Machine-learning estimates, not calculations

* Ti5Si3(10−10) covered by CuAu(101): surrogate r2SCAN+rVV10 (remark: this method has passed no lab check, and failed one on pairs that react) work of separation 3.4 J/m²
* R-3m CuGaO2(01-12) on I4/mcm Ba3TiS5(001): surrogate r2SCAN+rVV10 work of separation 1 J/m²
* film of Fd-3m MgCu2(110) on P-31m Ta2N(10-10): surrogate r2SCAN+rVV10 work of separation 3.3 J/m²
* film of Im-3m Ta(110) on C2/c SrGa4O7(001): surrogate r2SCAN+rVV10 (remark: this method failed a lab check: work of separation) work of separation 2.9 J/m²
* film of F-43m ScNiBi(100) on Fm-3m NaCl(100): surrogate r2SCAN+rVV10 work of separation 0.4 J/m²
* film of P21/c MoO2(100) on R-3m Al4C3(0001): surrogate r2SCAN+rVV10 (remark: this method failed a lab check: work of separation) work of separation 1.5 J/m²
* Co(0001) on CaCO3(10−14) (calcite structure): surrogate r2SCAN+rVV10 (remark: this method failed a lab check: a work of adhesion's change between two substrates) work of separation 0.7 J/m²
* film of Fm-3m Tl2PtCl6(100) on C2/c LiTa3O8(010): surrogate r2SCAN+rVV10 work of separation 0.3 J/m²
* film of R-3c NaNO3(10-11) on Pna21 MgSiN2(010): surrogate r2SCAN+rVV10 work of separation 0.7 J/m²
* film of P6/mmm HfB2(10-11) on Fm-3m HoS(100): surrogate r2SCAN+rVV10 work of separation 1.7 J/m²
* Fm-3m NiSi2(111) on Pm-3m YPd3(111): surrogate r2SCAN+rVV10 work of separation 2.9 J/m²
* Zn(0001) on RhSi(110) (FeSi structure): surrogate r2SCAN+rVV10 (remark: this method has passed no lab check, and failed one on pairs that react) work of separation 1.9 J/m²
* film of P63/mmc Zr2InN(0001) on P-3m1 MgAl2C2(0001): surrogate r2SCAN+rVV10 (remark: this method failed a lab check: work of separation) work of separation 3.5 J/m²
* Pm-3m SrMg(110) on P63/m Ba4Ta2O9(0001): surrogate r2SCAN+rVV10 (remark: this method failed a lab check: work of separation) work of separation 0.9 J/m²
* film of Pnma Ni3B(010) on P63/mmc Zn(10-10): surrogate r2SCAN+rVV10 work of separation 3.7 J/m²
* P63/mmc Zn(0001) on P42/nmc HfO2(101): surrogate r2SCAN+rVV10 (remark: this method failed a lab check: work of separation) work of separation 0.6 J/m²
* film of Fm-3m ScS(100) on Pm-3n Nb3Sn(100): surrogate r2SCAN+rVV10 work of separation 2 J/m²
* film of Im-3m W(100) on P4/nmm ZrS(001): surrogate r2SCAN+rVV10 work of separation 2.7 J/m²
* film of P4/mmm TaRu(101) on Pmmn RuB2(100): surrogate r2SCAN+rVV10 work of separation 5.1 J/m²
* Fm-3m Co(100) on P-31m BaSb2O6(10-12): surrogate r2SCAN+rVV10 (remark: this method failed a lab check: work of separation) work of separation 1.7 J/m²
* film of Fdd2 Y3Ge5(001) on Pm-3m ScRh3(100): surrogate r2SCAN+rVV10 work of separation 4.9 J/m²
* film of P63/mmc Be(0001) on Pm-3m YMg(110): surrogate r2SCAN+rVV10 work of separation 2.7 J/m²
* Ni2B(112) covered by CoAl(110): surrogate r2SCAN+rVV10 (remark: this method has passed no lab check, and failed one on pairs that react) work of separation 4 J/m²
* film of C2/m Ni3Sn4(001) on Pm-3m YAg(110): surrogate r2SCAN+rVV10 work of separation 2.4 J/m²
* film of I4/mmm TiGa3(112) on P42/nmc HfO2(100): surrogate r2SCAN+rVV10 (remark: this method failed a lab check: work of separation) work of separation 1.4 J/m²
* film of F-43m CuBr(111)A on P63mc CdS(0001)B: surrogate r2SCAN+rVV10 work of separation 1.3 J/m²
* film of I-42d CuAlS2(110) on Fddd Sc2S3(001): surrogate r2SCAN+rVV10 work of separation 1.3 J/m²
* film of P63/mmc Ti3AlC2(0001) on Pnma GdAlO3(110): surrogate r2SCAN+rVV10 (remark: this method failed a lab check: work of separation) work of separation 2.6 J/m²
* P-6m2 WN(10-10) on R3m InSe(0001): surrogate r2SCAN+rVV10 (remark: this method failed a lab check: work of separation) work of separation 0.3 J/m²
* film of I-4 Ni3P(110) on Pm-3m Na3OCl(100): surrogate r2SCAN+rVV10 (remark: this method failed a lab check: work of separation) work of separation 1.1 J/m²
* film of Pm-3m HoTl(100) on Fm-3m NdS(100): surrogate r2SCAN+rVV10 work of separation 1.5 J/m²
* I41md NbAs(101) on I4/mmm Pa(110): surrogate r2SCAN+rVV10 work of separation 3.3 J/m²